Al2Ca3Sb4 (space group C2/c), Sb antisite on the Al site (Sb_Al); ML-DFT-HSE06 (remark: further charges may be stable); transition level ε(0/1+) measured from the VBM: 0.16 eV
ordered K0.5Na0.5LaVO4 (space group P4mm), Na antisite on the La site (Na_La); ML-DFT-HSE06 (remark: further charges may be stable); transition level ε(0/1+) measured from the VBM: 0.43 eV
Yb2O3 (space group Pbcn), Ga substituting for Yb (Ga_Yb); ML-r²SCAN with HSE06 band edges (remark: further charges may be stable); transition level ε(0/1+) measured from the VBM: 1.13 eV
Cd2AgF5 (space group Cmcm), F vacancy defect (Vac_F); ML-r²SCAN with HSE06 band edges (remark: further charges may be stable); transition level ε(0/1+) measured from the VBM: 2.41 eV
C (space group Fd-3m), S substitutional (S_C); ML-DFT-r2SCAN (remark: further charges may be stable); transition level ε(0/1+) measured from the VBM: 3.54 eV
ordered In0.4Al0.6N (space group P63mc), Si substituting for Al (Si_Al); ML-r²SCAN with HSE06 band edges (remark: further charges may be stable); transition level ε(0/1+) measured from the VBM: 2.16 eV
NaBr·2H2O (space group P21/c), Cd substituting for Na (Cd_Na); ML-DFT-HSE06 (remark: further charges may be stable); transition level ε(0/1+) measured from the VBM: 4.73 eV
Na2O (space group Fm-3m), interstitial O (O_i); ML-r²SCAN with HSE06 band edges (remark: further charges may be stable); transition level ε(0/1+) measured from the VBM: 0.51 eV
MoI3 (space group P21/m), I vacancy defect (Vac_I); ML-r²SCAN+rVV10 with HSE06 band edges (remark: further charges may be stable); transition level ε(0/1+) measured from the VBM: 0.87 eV
La2MgPtO6 (space group P21/c), N on O's site; ML-r²SCAN with HSE06 band edges (remark: further charges may be stable); transition level ε(0/1+) measured from the VBM: 1.04 eV
Ge (space group Fd-3m), vacancy (Vac_Ge); ML-DFT-r2SCAN (remark: further charges may be stable); transition level ε(0/1+) measured from the VBM: 0.06 eV
As2Se3 (space group P21/c), Br substituting for Se (Br_Se); ML-r²SCAN+rVV10 with HSE06 band edges (remark: further charges may be stable); transition level ε(0/1+) measured from the VBM: 1.15 eV
BeSiN2 (space group P-4m2), interstitial Si (Si_i); ML-r²SCAN with HSE06 band edges (remark: further charges may be stable); transition level ε(0/1+) measured from the VBM: 3.97 eV
Mg2Li3Na3S11 (space group P-1), Ce substituting for Li (Ce_Li); ML-r²SCAN with HSE06 band edges (remark: further charges may be stable); transition level ε(0/1+) measured from the VBM: 1.96 eV
ZnTiO3 (space group R-3c), interstitial O; ML-r²SCAN with HSE06 band edges (remark: further charges may be stable); transition level ε(0/1+) measured from the VBM: 1.07 eV
SiC (space group P63mc), N on C's site; ML-DFT-r2SCAN (remark: further charges may be stable); transition level ε(0/1+) measured from the VBM: 2.88 eV